Estimates for ideal, clean interfaces

| Crystal | Theory | Remark | Result |
|---|---|---|---|
| I4/mmm Gd2BiO2(001) on R-3c Zr3O(10-11) | ML-r²SCAN+rVV10 | - | work of separation per unit area 2.77 J/m2 |
| P6₃mc CdS(10-10)/R-3m SrNiF₆(11-20) junction | ML-r²SCAN+rVV10 | - | work of separation per unit area 0.63 J/m2 |
| R-3m MoB₂(10-14)/Pmn2₁ Cu₂CdGeS₄(010) junction | ML-r²SCAN+rVV10 | this method failed a lab check: work of separation | work of separation per unit area 1.54 J/m2 |
| film of Sc(0001) on YF₃(001) (β-YF3 type) | ML-r²SCAN+rVV10 | this method failed a lab check: a work of adhesion's change between two substrates | interface separation energy 1.4 J/m2 |
| P6₃/mmc MnSb(10-11)/C2/c Cu₆Sn₅(100) junction | ML-r²SCAN+rVV10 | - | work of separation per unit area 1.67 J/m2 |
| Pbam Ru₅Si₃(010)/Cmc2₁ Bi₂SiO₅(110) junction | ML-r²SCAN+rVV10 | this method failed a lab check: work of separation | work of separation per unit area 2.29 J/m2 |
| P63/mmc Re(0001) on Pm-3n W(100) | ML-r²SCAN+rVV10 | - | work of separation per unit area 6 J/m2 |
| R-3 Y₆WO₁₂(01-12)/P-3m1 Pr₂O₃(0001) junction | ML-r²SCAN+rVV10 | - | work of separation per unit area 1.56 J/m2 |